Crystal	Theory	Remark	Young's modulus of elasticity [GPa]
amorphous zinc gallium germanium oxide (Ga/(Zn+Ga+Ge) = 0.22, Ge/(Zn+Ga+Ge) = 0.1)	ML-r2SCAN+rVV10	a learned potential made the glass	90
amorphous indium aluminum hafnium tin oxide (Al/(In+Al+Hf+Sn) = 0.15, Hf/(In+Al+Hf+Sn) = 0.1, Sn/(In+Al+Hf+Sn) = 0.09)	ML-r2SCAN+rVV10	a learned potential made the glass	117
amorphous indium sodium silicon oxide (Na/(In+Na+Si) = 0.29, Si/(In+Na+Si) = 0.06)	ML-r2SCAN+rVV10	a learned potential made the glass	81
amorphous silicon hafnium oxide (Si0.52Hf0.48O2)	ML-r2SCAN+rVV10	a learned potential made the glass	88
amorphous yttrium zirconium oxide (Zr/(Y+Zr) = 0.46)	ML-r2SCAN+rVV10	a learned potential made the glass	126
amorphous Sn54Cu46 oxide	ML-r2SCAN+rVV10	a learned potential made the glass	111
amorphous In55Zn28Ga17 oxide	ML-r2SCAN+rVV10	a learned potential made the glass	105
amorphous aluminum lanthanum zirconium silicon oxide (La/(Al+La+Zr+Si) = 0.32, Zr/(Al+La+Zr+Si) = 0.12, Si/(Al+La+Zr+Si) = 0.09)	ML-r2SCAN+rVV10	a learned potential made the glass	101
amorphous Si-Se-S-Sb (17 at.% Se, 10 at.% S and 5 at.% Sb, balance Si)	ML-r2SCAN+rVV10	a learned potential made the glass	60
amorphous Zr90Pd10 oxide	ML-r2SCAN+rVV10	a learned potential made the glass	135
amorphous H-Si-Zr-O (29 at.% Si, 20 at.% Zr and 9 at.% O, balance H, 2.362 g/cc)	ML-r2SCAN+rVV10	a learned potential made the glass	116
amorphous strontium aluminum oxide (Sr0.95Al0.05O1.025)	ML-r2SCAN+rVV10	a learned potential made the glass	52
amorphous Hf75Zr20Al5 oxide	ML-r2SCAN+rVV10	a learned potential made the glass	149
amorphous Al81Mo19 oxide	ML-r2SCAN+rVV10	a learned potential made the glass	133
amorphous Ga-Ge-Se-Te (27 at.% Ge, 25 at.% Se and 16 at.% Te, balance Ga)	ML-r2SCAN+rVV10	a learned potential made the glass	48
amorphous C0.808N0.192:H (22 at.% H, 2.274 g/cc)	ML-r2SCAN+rVV10	a learned potential made the glass	234